Estimates for ideal, clean interfaces

Pnma NiSi(011) on P-3m1 HfSe2(0001) by ML-predicted r2SCAN+rVV10 (remark: this method failed a lab check: work of separation) → work of separation 0.59 J/m²